Machine-learning estimates for possibly hypothetical materials (not calculations):

## monoclinic Nb2CuSb4S2O24 (No. 4)
ML-r2SCAN results
E_coh: 4.63 eV/atom

## triclinic Na2Se4O9 (No. 2)
ML-r2SCAN results
electron effective mass mn* (density of states): 4.6 m_0

## orthorhombic ScOF (No. 59)
ML-r2SCAN+rVV10 results
energy separation between the two lowest conduction bands: 0.09 eV

## tetragonal RbV2F11 (No. 140)
ML-r2SCAN results
hole effective mass in the ab plane: 16.3 m_0

## monoclinic LaV3O9 (No. 12)
ML-r2SCAN shifted to the HSE06 gap results
long-wavelength refractive-index anisotropy: 0.093

## H23C21Se15ClO4 (R32)
ML-r2SCAN+rVV10 shifted to the HSE06 gap results
predicted offset of the absorption onset above the band gap: 0.065 eV

## monoclinic Cu5Rh2 (No. 15)
ML-r2SCAN results
spin polarization of the density of states at the Fermi level: -25 %

## La2TeS2 (P-3m1)
ML-r2SCAN+rVV10 and r2SCAN results
intensity of the strongest IR band: 1339 km/mol